# Output of a DFT surrogate for materials that may not exist

Crystal; Space group; Theory; Result
RbOsOCl4; C2/m; ML-r2SCAN+rVV10, without spin-orbit coupling, averaged at 300 K, over all directions; mean hole effective mass mh* 1.2 m_0
CsPH2; Cm; ML-r2SCAN+rVV10; hole effective mass 1.0 m_0
CsPbVSe4; Pnma; ML-r2SCAN+rVV10; hole effective mass 1.4 m_0
ZnTiMoO6; P4_2nm; ML-r2SCAN+U; hole effective mass 1.9 m_0
C10H6I2Cl4CuN2; C2/c; ML-r2SCAN+rVV10; hole effective mass 11 m_0
C14H17ClN2O3; P-1; ML-r2SCAN+rVV10; hole effective mass 10 m_0
Li9AlS6; P1; ML-r²SCAN; hole effective mass 1.9 m_0
Li2Ca3Cl8; Cmce; ML-r2SCAN+rVV10; hole effective mass 4 m_0